{"formula": "La4MgMn", "sg": "#216", "xc": "ML-GGA-PBEsol", "estimated energy gap [eV]": 0.0}
{"formula": "Bi7Cu8TaTe20", "sg": "#8", "xc": "ML-r²SCAN+rVV10", "estimated energy gap [eV]": 0.0}
{"formula": "LuFe7(VO4)8", "sg": "#1", "xc": "ML-r²SCAN+U", "estimated energy gap [eV]": 2.4}
{"formula": "Co2NiGe", "sg": "#139", "xc": "ML-r²SCAN", "estimated energy gap [eV]": 0.0}
{"formula": "Sr2ScPt4Bi3", "sg": "Immm", "xc": "ML-r²SCAN", "estimated energy gap [eV]": 0.0}
{"formula": "Y4Cu23Sb3O13", "sg": "#2", "xc": "ML-GGA-PBEsol", "estimated energy gap [eV]": 0.0}
{"formula": "YHf2Mg6Zr2Nb", "sg": "#139", "xc": "ML-r²SCAN", "estimated energy gap [eV]": 0.0}
{"formula": "BaCu2SiNi3Se6", "sg": "P-4", "xc": "ML-r²SCAN+rVV10", "estimated energy gap [eV]": 0.1}